PdS2 (space group Fd-3m); ML-r2SCAN+rVV10; energy difference between the first and second conduction bands 0.08 eV
CsNa2GdBr6 (space group R3); ML-HSE06 hybrid DFT; estimated minimum direct energy gap 5.39 eV
Rb3ZnSn4 (space group Pmmn); ML-r2SCAN meta-GGA; energy separation between the two highest valence bands 0.023 eV
La5CuS4 (space group C2/m); ML-r2SCAN+rVV10; product of resistivity and electron mean free path along the least favourable axis 37.1 ×10⁻¹⁶ Ω m²
Ni4Re2O11 (space group P321), Vac_O^0, O-rich chemical potentials; ML-r2SCAN+U; change in net magnetic moment 0.02 μB
MgCdZn2Se4 (space group I-4); ML-r2SCAN+rVV10; E 56 GPa
CaNiSi4O10 (space group P2); ML-r2SCAN+U; vibrational Helmholtz free energy at 200 K 86.7 meV per atom
LaMnTiP2 (space group I-4m2); ML-r2SCAN meta-GGA; bandwidth of the spin-wave dispersion 259 meV
Ge2ON2 (space group Cmc21), Ga on Ge's site; ML-r2SCAN with HSE06 band edges (remark: further charges may be stable); (0/−1) defect level below the bottom of the conduction band 3.29 eV
In0.5Al0.3125Ga0.1875As/SiSn (3.125% Sn) on a (001) In0.6875Ga0.3125P substrate; ML-HSE06 with spin–orbit coupling; estimated band gap of the second layer 0.637 eV
ScIn3Fe8Bi4O24 (space group P2_1/m); ML-r2SCAN+U shifted to the HSE06 gap; Δn(λ → ∞) 0.045
MgTiGa (space group P4/nmm); ML-r2SCAN meta-GGA; C12 62 GPa